Approximate values: calculated results with some random noise added.

Approximate HSE06 with spin–orbit coupling | the interface of GaAs with ZnS$_{0.125}$Se$_{0.5}$Te$_{0.375}$, (110) orientation, at the in-plane lattice constant of GaAs (remark: this method failed a lab check: barrier for electrons) | electron barrier from the first layer into the second | 0.25 eV
The predicted electron barrier from the first layer into the second for the interface of In$_{0.125}$Al$_{0.875}$As$_{0.0625}$P$_{0.9375}$ with In$_{0.0625}$Ga$_{0.9375}$P$_{0.6875}$Sb$_{0.3125}$, (001) orientation, at the in-plane lattice constant of GaAs, using approximate HSE06 with spin–orbit coupling, is about 0.5 eV.
[approximate HSE06 with spin–orbit coupling] The electron barrier from the first layer into the second for In0.3125Al0.375Ga0.3125As/Al0.125Ga0.875As0.375Sb0.625 on InP(001) is 0.26 eV.
[approximate HSE06 with spin–orbit coupling] The electron barrier from the first layer into the second for the interface of In$_{0.4375}$Al$_{0.4375}$Ga$_{0.125}$Sb with GaSb, (001) orientation, at the in-plane lattice constant of GaSb is about -0.34 eV.
With exchange and correlation described by approximate HSE06 with spin–orbit coupling, the electron barrier from the first layer into the second for the interface of Si$_{1-x}$Ge$_x$ (x = 0.78125) with Si$_{1-x}$Ge$_x$ (x = 0.59375), (001) orientation, at the in-plane lattice constant of Si is 0.02 eV.
For reference, the approximate HSE06 with spin–orbit coupling electron barrier from the first layer into the second for MgS/ZnS0.375Se0.625 on Hg0.5Zn0.5S(001) is -0.76 eV.
Result for AgTa0.5Nb0.5O3/LaAl0.75Y0.25O3 on LaAl0.75Y0.25O3(001) (remark: this method failed a lab check: barrier for electrons), approximate dielectric-dependent hybrid with spin–orbit coupling level, electron barrier from the first layer into the second: 2.63 eV.
Density functional theory with approximate HSE06 with spin–orbit coupling puts the electron barrier from the first layer into the second for Ge/AlAs on Ge(110) (remark: this method failed a lab check: barrier for electrons) at 0.2 eV.
Q: What is the approximate HSE06 with spin–orbit coupling electron barrier from the first layer into the second for the interface of Al$_{0.5625}$Ga$_{0.4375}$As$_{0.75}$P$_{0.25}$ with Al$_{0.6875}$Ga$_{0.3125}$As$_{0.5625}$P$_{0.4375}$, (001) orientation, at the in-plane lattice constant of AlAs$_{0.875}$P$_{0.125}$? A: about 0.03 eV.
With exchange and correlation described by approximate HSE06 with spin–orbit coupling, the electron barrier from the first layer into the second for the interface of Si$_{1-x}$Ge$_x$ (x = 0.875) with Ge, (110) orientation, at the in-plane lattice constant of Ge is 0.11 eV.
Modelling the interface of Si$_{1-x}$Ge$_x$ (x = 0.65625) with Ge, (001) orientation, at the in-plane lattice constant of Si$_{0.34375}$Ge$_{0.65625}$ with approximate HSE06 with spin–orbit coupling, one finds that the electron barrier from the first layer into the second is 0.08 eV.
Within approximate HSE06 with spin–orbit coupling, the electron barrier from the first layer into the second for the interface of GaP$_{1-x}$Sb$_x$ (x = 0.6875) with Zn$_{0.5}$Cd$_{0.125}$Mg$_{0.375}$Se, (110) orientation, at the in-plane lattice constant of InP (remark: this method failed a lab check: barrier for electrons) comes to -0.06 eV.
Estimated electron barrier from the first layer into the second for the interface of Al$_x$Ga$_{1-x}$Sb (x = 0.3125) with Al$_x$Ga$_{1-x}$Sb (x = 0.1875), (001) orientation, at the in-plane lattice constant of InAs (approximate HSE06 with spin–orbit coupling): about -0.22 eV.
Method: approximate dielectric-dependent hybrid with spin–orbit coupling; property: electron barrier from the first layer into the second; structure: the interface of β-AlGaO$_3$ with β-(Al$_x$Ga$_{1-x}$)$_2$O$_3$ (x = 0.75), (001) orientation, at the in-plane lattice constant of β-Al$_{1.5}$Ga$_{0.5}$O$_3$; value: about 0.43 eV.
With the approximate HSE06 with spin–orbit coupling functional, the electron barrier from the first layer into the second for the interface of Zn$_{0.75}$Mg$_{0.25}$Se$_{0.1875}$Te$_{0.8125}$ with In$_{0.0625}$Ga$_{0.9375}$P$_{0.1875}$Sb$_{0.8125}$, (110) orientation, at the in-plane lattice constant of InAs (remark: this method failed a lab check: barrier for electrons) works out to -0.52 eV.
The approximate HSE06 with spin–orbit coupling value of the electron barrier from the first layer into the second for the interface of Ge$_{1-x}$Sn$_x$ (x = 0.03125) with ZnSe, (110) orientation, at the in-plane lattice constant of GaAs (remark: this method failed a lab check: barrier for electrons) is 0.44 eV.
